{"compound": "Ge24Se47S29 glass (at.%)", "method": "an ML model of a learned potential", "density [g/cm³]": 3.3}
{"compound": "Al (111) deposited on BPO4 (100)", "method": "ML-r²SCAN+rVV10", "remark": "this method failed a lab check", "work of separation [J/m²]": 0.2}
{"compound": "2L-TaSe4I", "method": "ML-r²SCAN+rVV10", "remark": "this method failed a lab check", "work of separation [J/m²]": 0.27}
{"compound": "SrNiCd2", "space_group": "Cmcm", "method": "ML-DFT (r2SCAN)", "phonon-limited resistivity at 300 K [μΩ cm]": 22}